Values estimated by a neural network.

At the ML-r2SCAN level, EuHf6Bi3P5 [No. 164] shows a ρλ along the worst axis of 93 ×10⁻¹⁶ Ω m². According to ML-r2SCAN shifted to the HSE06 gap + SOC, Rb3LaSc2Se6 [No. 12] has an ideal solar cell efficiency for a 0.5 μm thick absorber with direct absorption only of 4.3 %.